Surrogate-model predictions for real and hypothetical materials.

We ran an ML model of a learned potential on a-AsSe (atomic ratio As:Se = 63:37) and found that its ρ is 4.35 g cm⁻³. We ran an ML model of a learned potential on a-GeSiTeSe (atomic ratio Ge:Si:Te:Se = 38:9:11:42) and found that its ρ is 4.46 g cm⁻³.